Surrogate-model predictions

crystal  system  theory  remark  result
α-quartz SiO2  Be_Si-Hf_Si pair  ML-HSE06  shallow levels aren't counted  0/-1 thermodynamic level below the CBM 5.11 eV
orthorhombic Si2N2O  nearest-neighbour pair of substitutional Te on the N site and a single Be interstitial  surrogate HSE06  shallow levels aren't counted  +1/-1 level relative to the VBM 5.07 eV